# Estimates from a network trained on simulations (not simulated directly)

| Crystal | Space group | System | Theory | Work function φ [eV] |
|---|---|---|---|---|
| BaAg5Sn7 (110) surface | No. 44 | - | ML-DFT (PBEsol) | 3.87 |
| Si4Ag4Ge | I4/mmm | (100) surface | ML-DFT (r2SCAN) | 4.50 |